Properties predicted by machine learning for real and hypothetical materials (not first-principles results)

[ML-HSE06] Sn3Sc2O6 (Cmcm): predicted band gap Eg = 2.11 eV
[ML-r²SCAN, quasi-harmonic to first order] Ag2Al2O(OH)6 (Aea2): average linear CTE at 300 K (r2SCAN) = 15.1 ×10⁻⁶ K⁻¹
[ML-r²SCAN+rVV10 with HSE06 band edges] Rh(001) on YTaO4(010) (M′-fergusonite structure): Schottky barrier to the conduction band = 1.57 eV
[ML-LDA] Zr2MoIn (P4/mmm, tetragonal): predicted band gap Eg = 0.00 eV
[ML-r²SCAN+rVV10] melt-quenched amorphous W30Si7Se63 (remark: a learned potential made the glass): formation energy = -0.49 eV/atom
[ML-r²SCAN+rVV10 with HSE06 band edges] Fm-3m NaCl(100)/P-3m1 ZrS2(0001) interface: valence-band edge of the film above that of the substrate = -0.69 eV
[ML-HSE06] Ra2ZnTeO6 (P-3m1, trigonal), (11-21) facet, from the bulk band edges: IP = 6.15 eV
[ML-r²SCAN+rVV10 with HSE06 band edges] P-4m2 CdZnTe2(100) [zincblende (110)]/Fm-3m Mg2Sn(110) interface: valence-band edge of the film above that of the substrate = -1.28 eV